These calculated values have been blurred a little, so none is exact.

[approximate HSE] The migration energy in the (0 0 1) plane for vacancy-assisted diffusion of substitutional selenium on silicon sites in 4H-SiC (q = -2) is 5.54 eV.
Approximate HSE predicts the (-1/0) acceptor level below the conduction band for scandium substituting for magnesium next to lithium substituting for magnesium (Sc$_\text{Mg}$–Li$_\text{Mg}$) in MgO (Fm$\bar{3}$m) (remark: at or just beyond a band edge in HSE06) to be about 0.11 eV.
The approximate r²SCAN result for the metastable (+2/+3) triple donor level above the valence band of carbon substituting for oxygen (C$_\text{O}$) in m-ZrO$_2$ is 2.1 eV.
Approximate r²SCAN predicts the interfacial segregation energy relative to bulk Si$_{0.25}$Ge$_{0.75}$ for the Li interstitial at the interface between the Ge layer and the underlying Si$_{0.25}$Ge$_{0.75}$(001) (1.59 x 10^14 cm^-2) (remark: the alloy is an ordered stand-in) to be 0.06 eV.
With approximate r2SCAN+rVV10, the interfacial work of separation for a cubic BaF$_2$(111)/monoclinic Bi$_2$In$_4$S$_9$(001) junction is 0.6 J/m2.
If you need the binding energy for neutral pair from neutral constituents (positive = bound) for a hydrogen interstitial next to a hydrogen interstitial (H$_\text{i}$–H$_\text{i}$) in bixbyite Sc$_2$O$_3$, approximate HSE gives 3.07 eV.
The table lists the approximate r2SCAN+rVV10 with HSE06 band edges p-type barrier height for hexagonal Nb$_2$AlC(0001) on a rhombohedral B$_6$As(01$\bar{1}$2) substrate (remark: this method failed a lab check: a barrier's change between two metals on one substrate) as about 2.83 eV.
Turning to Ir(111) on Sn-ended CaSnO3(010) (orthorhombic perovskite structure), the approximate r2SCAN+rVV10 with HSE06 band edges n-type barrier height amounts to 1.8 eV.
The approximate r2SCAN+rVV10 (VASP, on a learned potential's structure, coarse mesh) number for the segregation energy normalised per defect of a Σ13(134) grain boundary in Rh with F in hole 2 is -2.94 eV.
For the binding energy for N$_\text{O}^{-1}$ + Ti$_\text{Hf}^{-2}$ ⇌ (N$_\text{O}$-Ti$_\text{Hf}$)$^{-3}$ (positive = bound) of N on O's site next to Ti on Hf's site in HfZrO4 (Pc, an ordered alloy), approximate r²SCAN yields -0.7 eV.
If you need the hole barrier from MgSiAs$_2$ into MnPS$_3$ for the tetragonal MgSiAs$_2$(100)/monoclinic MnPS$_3$(001) heterojunction, approximate r2SCAN+rVV10 with HSE06 band edges gives 1.02 eV.
What does approximate r2SCAN (VASP, relaxed) give for the change in electron Schottky barrier height of substitutional Sb on Si site 1 (3 Ge and 1 Si neighbours) in plane 2 of the a-Ti$_{0.50}$(Si,Ge)0.50/Si$_{0.5}$Ge$_{0.5}$ contact (wide sample 1)? about -0.08 eV.
Approximate r²SCAN interface segregation energy E$_{seg}$ with respect to bulk Ge for substitutional Ga on Ge or Si sites at the Ge/Si(111) interface (1.95 x 10^14 cm^-2): about 0.1 eV.
